{"compound": "Mg3Ag2Cd", "space_group": "P-3m1", "method": "ML-r²SCAN", "average volume per atom [Å3/atom]": 18.9}
{"compound": "BiPt₃(SO₄)₆", "space_group": "R3, no. 146", "method": "ML-r²SCAN shifted to the HSE06 gap", "real part of the refractive index for E ∥ c at 589 nm": 1.95}
{"compound": "DyHf₃Sc₂Ga₉Ag₉", "space_group": "C2, no. 5", "method": "ML-r²SCAN", "absorption cross section per particle volume (C_abs/V) for a small sphere immersed in water, 700 to 1350 nm [μm²/μm³]": 4.54}
{"compound": "La₂Zr₆SiB", "space_group": "R3̄m, no. 166", "method": "ML-r²SCAN", "L* (CIELAB colour)": 79.6}
{"compound": "Sc₁₂Al₆In₂Bi₃Sb", "space_group": "P3̄, no. 147", "method": "ML-r²SCAN", "reflectivity (633 nm) [%]": 52.2}
{"compound": "Sr₆Sn₇PPt₄", "space_group": "Pm, no. 6", "method": "ML-r²SCAN+rVV10", "reflectivity (633 nm) [%]": 47.3}
{"compound": "Sr₅Ga₆O₁₄", "space_group": "Cmc2₁, no. 36", "method": "ML-DD-r²SCANH with spin-orbit coupling", "DD-r²SCANH direct–fundamental gap difference Eg,dir − Eg [eV]": 0.001}
{"compound": "Tl₂V₃NiPtO₁₃", "space_group": "P4/m, no. 83", "system": "at a temperature of 300 K", "method": "ML-r²SCAN+U", "median velocity of the phonons responsible for heat conduction [km/s]": 1.85}
{"compound": "BaTiCr₂C₂O₈", "space_group": "P2₁/m, no. 11", "method": "ML-r²SCAN+U shifted to the HSE06 gap", "absorption threshold for vertical transitions at α = 1 μm⁻¹ [eV]": 2.80}
{"compound": "Sr₇Bi₂S₁₀", "space_group": "C2, no. 5", "system": "native Bi interstitial (Biᵢ), in the growth regime where the defect forms most readily", "method": "ML-r²SCAN with HSE06 band edges", "remark": "further charges may be stable", "formation energy at the VBM for charge state +2 [eV]": -0.35}
{"compound": "MgSb₄Ir₃Pd", "space_group": "Pma2, no. 28", "method": "ML-r²SCAN", "lateral contraction ratio ν": 0.331}
{"compound": "Mg₆Ge₂Si", "space_group": "Immm, no. 71", "system": "at a temperature of 300 K", "method": "ML-r²SCAN", "volumetric heat capacity at constant volume [MJ/(m³ K)]": 1.79}
{"compound": "Bi₁₀W₃O₂₄", "space_group": "C2, no. 5", "method": "ML-r²SCAN", "largest thickness-shear coupling k² [%]": 0.6}
{"compound": "Ca(111) on N-ended TaN(10−12) (tungsten carbide structure)", "method": "ML-r²SCAN+rVV10", "remark": "this method failed a lab check", "Young contact angle θY [°]": 0}
{"compound": "LiAg3O2", "space_group": "Ibam", "method": "ML-r²SCAN shifted to the HSE06 gap", "zero-frequency electronic birefringence Δn(0)": 0.058}
{"compound": "Y₂GeMg", "space_group": "P4/mmm, no. 123", "method": "ML-r²SCAN", "width of the hyperbolic region [eV]": 0.000}
{"compound": "ScPt₇Sn₂P₂", "space_group": "I4/mmm, no. 139", "method": "ML-r²SCAN", "E_coh [eV/atom]": 5.46}
{"compound": "MgZnSi2P4", "space_group": "P-1", "method": "ML-r²SCAN and r²SCAN+rVV10", "sub-bandgap reflectance": 0.243}
{"compound": "SrNiCu", "space_group": "Imma", "method": "ML-r²SCAN", "ωp,max [eV]": 3.47}
{"compound": "Ca2PSe", "space_group": "R3m", "system": "at 300 K", "method": "ML-r²SCAN", "volumetric heat capacity at constant volume [MJ/(m³ K)]": 1.51}
{"compound": "FrRbGa₂F₈", "space_group": "P1̄, no. 2", "system": "at a temperature of 300 K", "method": "ML-r²SCAN", "frequency below which phonons contribute 90% of κL [cm-1]": 270}
{"compound": "Eu₄OAt₆", "space_group": "P6₃mc, no. 186", "method": "ML-r²SCAN+rVV10 and HSE06", "max. thickness-mode k² [%]": 0.58}
{"compound": "SrLaON", "space_group": "R3m, no. 160", "system": "at a temperature of 300 K", "method": "ML-r²SCAN", "phonon thermal conductivity κph in grains of size 100 nm [W m⁻¹ K⁻¹]": 4.14}
{"compound": "C16H20ScO10", "space_group": "P-1", "method": "ML-r²SCAN+rVV10", "longitudinal sound velocity [km/s]": 4.14}